ML-r2SCAN+rVV10 predicts that a film of GeTe(100) (Fm-3m) on Zn2PN3(100) (Cmc21) (remark: this method failed a lab check) has a separation work of 0.82 J/m^2.